Rough figures, taken from calculations and perturbed at random.

Going by approximate PBE0, the (+/0) charge transition level above the VBM for Li on Al's site next to Ti on Al's site in wurtzite AlN (P63mc) should be about 0.6 eV.
Turning to substitutional silicon on the hafnium site paired with substitutional titanium on the hafnium site (SiHf–TiHf) in monoclinic hafnia, the approximate DFT (r2SCAN) (+/0) charge transition level above the VBM amounts to -0.3 eV.
The (4+/3+) charge transition level above the VBM for Si on Hf's site next to Si on Hf's site in HfSiO4 (I41/amd) (remark: Si_Hf–Si_Hf(+4) may not be converged), according to approximate hybrid DFT (HSE06), is about -0.35 eV.
Note that the approximate PBE0 acceptor ionization energy (0/-) for substitutional tin on the silicon site paired with interstitial oxygen (Sn(Si)–O(i)) in alpha-quartz silica (remark: the host may rearrange around Sn_Si–O_i(-1)) is 3.6 eV.
For a system consisting of substitutional nitrogen on the oxygen site paired with substitutional tantalum on the hafnium site (NO–TaHf) in ordered Hf0.5Zr0.5O2 (Pc, compositionally ordered alloy), the approximate hybrid DFT (HSE06) (4+/3+) charge transition level above the VBM is 1.93 eV.
Based on approximate hybrid DFT (HSE06), the (3-/4-) charge transition level above the VBM for substitutional barium on the hafnium site paired with the oxygen vacancy (BaHf–VO) in baddeleyite-type hafnia (remark: at or just beyond a band edge in HSE06) is estimated at 6.3 eV.
System: substitutional strontium on the hafnium site paired with substitutional tungsten on the hafnium site (SrHf–WHf) in ordered Hf0.5Zr0.5O2 (Pc, compositionally ordered alloy) (remark: some electrons of Sr_Hf–W_Hf(-5) may be the host's own; Sr_Hf–W_Hf(-5) may not be converged); functional: approximate PBE0; (3-/5-) charge transition level above the VBM: 5.29 eV.
For a system consisting of La on Al's site next to Zr on Al's site in α-Al2O3 (R-3c), the approximate PBE0 acceptor ionization energy (0/-) is 6.9 eV.
Entry for the silicon vacancy paired with an oxygen interstitial defect (V(Si)–O(i)) in 4H-silicon carbide (P63mc) (remark: v_Si–O_i(0) can rearrange into a lower defect; v_Si–O_i can rearrange into a lower defect): approximate DFT (r2SCAN) acceptor ionization energy (0/-) = about 1.5 eV.
Applied to a carbon antisite on the silicon site paired with substitutional sulfur on the carbon site (CSi–SC) in 4H-silicon carbide (P63mc) (remark: C_Si–S_C can rearrange into a lower defect), approximate hybrid DFT (HSE06) gives the (+/0) charge transition level above the VBM as about 2.2 eV.
Using approximate hybrid DFT (HSE06), we find that the (0/2-) charge transition level above the VBM for substitutional fluorine on the oxygen site paired with a nitrogen interstitial defect (F(O)–N(i)) in monoclinic hafnia (remark: F_O–N_i(-2) can rearrange into a lower defect; F_O–N_i can rearrange into a lower defect) is 3.3 eV.
Approximate hybrid DFT (HSE06) predicts the (-/2-) charge transition level above the VBM for Ca on Ga's site next to Ca on Ga's site in wurtzite GaN (P63mc) to be 1.27 eV.
In the case of substitutional nitrogen on the phosphorus site paired with substitutional oxygen on the phosphorus site (NP–OP) in gallium phosphide (GaP), the (+/0) charge transition level above the VBM from approximate DFT (r2SCAN) is about 1.73 eV.
For the (-/2-) charge transition level above the VBM for C on Si's site next to a vacancy of O in alpha-quartz SiO2 (P3221), the approximate hybrid DFT (HSE06) value is about 7.20 eV.
Entry for the oxygen vacancy paired with a hydrogen interstitial defect (V(O)–H(i)) in hafnon (hafnium silicate) (remark: the atom fills the vacancy): approximate hybrid DFT (HSE06) (3+/+) charge transition level above the VBM = 2.19 eV.
With exchange and correlation described by approximate hybrid DFT (HSE06), the (-/2-) charge transition level above the VBM for substitutional silicon on the hafnium site (SiHf) in monoclinic hafnia (P21/c) (remark: some electrons of Si_Hf(-2) may be the host's own) is about 5.0 eV.
For substitutional lanthanum on the calcium site paired with the fluorine vacancy (LaCa–VF) in cubic calcium fluoride (remark: La_Ca–v_F(+2) is lower with its parts further apart), the (2+/+) charge transition level above the VBM expected from approximate hybrid DFT (HSE06) is about 6.9 eV.
